According to ML-r2SCAN meta-GGA, a neutral W vacancy in SnWO4 in P21/m (W-rich) has a formation enthalpy of 9.78 eV.
According to ML-r2SCAN meta-GGA, neutral V(S) in LiSr2BiS in P63/mmc (sulfur chemical potential at its upper limit) has a formation enthalpy of 5.34 eV.
At the ML-GGA-PBEsol level, neutral v(Ti) in Ti2VRh9 in P4/mmm (titanium chemical potential at its upper limit) shows a formation enthalpy of 4.73 eV.
According to ML-r2SCAN meta-GGA, neutral V(O) in KNpO4 in P-1 (oxygen chemical potential at its upper limit) has a formation enthalpy of 1.51 eV.
At the ML-r2SCAN meta-GGA level, neutral V(Tl) in Tl2BaO2 in R-3m (thallium chemical potential at its upper limit) shows a formation enthalpy of 1.95 eV.
According to ML-r2SCAN meta-GGA, neutral V(Fe) in FeHGe in I4mm (iron chemical potential at its upper limit) has a formation enthalpy of 0.72 eV.
At the ML-r²SCAN+rVV10 level, neutral V(Bi) in ScSnBi in P63/mmc (bismuth chemical potential at its upper limit) shows a formation enthalpy of 0.79 eV.
According to ML-r2SCAN meta-GGA, neutral V(Rh) in TaRh2 in Fd-3m (rhodium chemical potential at its upper limit) has a formation enthalpy of 2.27 eV.
According to ML-r2SCAN meta-GGA, neutral V(Si) in Pt21Si8 in I41/a (silicon chemical potential at its upper limit) has a formation enthalpy of 2.48 eV.
At the ML-r2SCAN meta-GGA level, neutral V(Sc) in Sc3ZnB in Pm-3m (scandium chemical potential at its upper limit) shows a formation enthalpy of 2.75 eV.
According to ML-r2SCAN meta-GGA, neutral V(B) in Be4ThB4 in P4/nbm (boron chemical potential at its upper limit) has a formation enthalpy of 2.38 eV.
At the ML-r2SCAN meta-GGA level, neutral V(O) in Na2W2O7 in Pmma (oxygen chemical potential at its upper limit) shows a formation enthalpy of 3.88 eV.
According to ML-r2SCAN meta-GGA, a neutral N vacancy in La5ThN6 in C2/m (N-rich) has a formation enthalpy of 3.14 eV.
According to ML-r2SCAN meta-GGA, neutral v(V) in VCuO3 in P-43m (vanadium chemical potential at its upper limit) has a formation enthalpy of 7.30 eV.
At the ML-r2SCAN meta-GGA level, neutral V(Se) in AgIn2SbSe2 in I-4m2 (selenium chemical potential at its upper limit) shows a formation enthalpy of 2.33 eV.
According to ML-r2SCAN meta-GGA, neutral V(O) in ZrPb2O6 in P42/mnm (oxygen chemical potential at its upper limit) has a formation enthalpy of 2.17 eV.
At the ML-r2SCAN meta-GGA level, neutral V(S) in AgBTeS in Cc (sulfur chemical potential at its upper limit) shows a formation enthalpy of 2.50 eV.
At the ML-r²SCAN+rVV10 level, a neutral Te vacancy in BaPr4Te6Pd5 in C2/m (Te-rich) shows a formation enthalpy of 3.05 eV.
At the ML-r2SCAN meta-GGA level, neutral V(Sr) in Sr2Pt3Si5 in Pbcn (strontium chemical potential at its upper limit) shows a formation enthalpy of 3.31 eV.
According to ML-r2SCAN meta-GGA, neutral v(O) in DyVO4 in C2/c (oxygen chemical potential at its upper limit) has a formation enthalpy of 4.94 eV.
At the ML-r2SCAN meta-GGA level, neutral V(O) in C8H16N2O2 in P21/c (oxygen chemical potential at its upper limit) shows a formation enthalpy of 3.32 eV.
At the ML-r2SCAN meta-GGA level, neutral V(Si) in ScCrSi3 in P63/mmc (silicon chemical potential at its upper limit) shows a formation enthalpy of 0.77 eV.
According to ML-r2SCAN meta-GGA, neutral V(Ag) in Ag2ZnSiTe4 in I-42m (silver chemical potential at its upper limit) has a formation enthalpy of 0.06 eV.
According to ML-r2SCAN meta-GGA, neutral V(Ge) in Ge9Ga8Si8 in F-43m (germanium chemical potential at its upper limit) has a formation enthalpy of 2.70 eV.
According to ML-r2SCAN meta-GGA, neutral V(P) in TaNiP in Pnma (phosphorus chemical potential at its upper limit) has a formation enthalpy of 2.94 eV.
At the ML-r2SCAN meta-GGA level, neutral V(N) in La2NiN3 in Immm (nitrogen chemical potential at its upper limit) shows a formation enthalpy of 0.13 eV.
According to ML-r2SCAN meta-GGA, a neutral N vacancy in LaSc2AsN2 in R3 (N-rich) has a formation enthalpy of 3.70 eV.
At the ML-r2SCAN meta-GGA level, neutral V(Ni) in ordered Ni3Ga0.75Al0.25 in P4/mmm (nickel chemical potential at its upper limit) shows a formation enthalpy of 1.27 eV.
At the ML-r2SCAN meta-GGA level, neutral V(La) in La2Pt4ZnSi3 in P-4m2 (lanthanum chemical potential at its upper limit) shows a formation enthalpy of 4.56 eV.
According to ML-r2SCAN meta-GGA, neutral V(Ni) in Ni2PtAu in R-3m (nickel chemical potential at its upper limit) has a formation enthalpy of 0.89 eV.
At the ML-r²SCAN+rVV10 level, neutral V(Bi) in BaMgZnBi2 in I4mm (bismuth chemical potential at its upper limit) shows a formation enthalpy of 1.54 eV.
At the ML-r2SCAN meta-GGA level, neutral V(Zn) in ZnP in Fm-3m (zinc chemical potential at its upper limit) shows a formation enthalpy of 0.75 eV.